README: all listed values are machine-learned estimates of what the stated method would give and should not be cited as calculations or measurements. Some random noise has been added.

According to estimated hybrid DFT (HSE06), the binding energy (positive if they attract) (between neutral defects) for a strontium vacancy defect complexed with a substitutional zirconium impurity at the strontium site in tetragonal SrTiO3 (I4/mcm) equals 3.16 eV.
The pairing energy for neutral defects (positive = bound) obtained with estimated hybrid DFT (HSE06) for a Cl(F)-C(F) pair in fluorite CaF₂ is 0.28 eV.
Q: What is the estimated hybrid DFT (HSE06) pair dissociation energy (energy needed to split the neutral pair into isolated neutral defects) for an adsorbed vanadium atom and an extra Cl atom on the monolayer side by side in molybdenum diselenide monolayer? A: 2.9 eV.
Going by estimated hybrid DFT (HSE06), the complex binding energy (neutral defects, energy released on pairing) for a vacancy of S next to Ba on Mo's site in 2H-MoS2 (P63/mmc) should be 4.05 eV.
